crystal & theory & remark & ΔEc (In₀.₂₅Al₀.₁₂₅Ga₀.₆₂₅As relative to InAs) [eV] \\
\hline
InAs/In0.25Al0.125Ga0.625As on CdS0.625Se0.375(110) & ML-HSE06 + SOC & this method failed a lab check & 0.13 \\